| formula | space group | system | functional | result |
|---|---|---|---|---|
| cubic CaS (100)/trigonal SnSe2 (0001) stack | - | - | ML-r2SCAN+rVV10 | closest atomic contact across the interface 3.37 Å |
| MnO7VW2 | R32 | at T = 300 K | ML-r2SCAN+U | median mean free path Λ of thermal energy carriers 51 nm |